# Properties predicted by machine learning for real and hypothetical materials

formula & functional & remark & mass density (ρ) [g cm⁻³] \\
\hline
amorphous Mo70Si16Ta8Ti6 oxide & ML-r²SCAN+rVV10 & a learned potential made the glass & 4.4 \\
non-crystalline Fe64B36 & ML-r²SCAN & a learned potential made the glass & 7.0 \\
Ag43Se43In14 glass & ML-r²SCAN+rVV10 & a learned potential made the glass & 7.0 \\
amorphous Se86Al14 oxide & ML-r²SCAN+rVV10 & a learned potential made the glass & 4.0 \\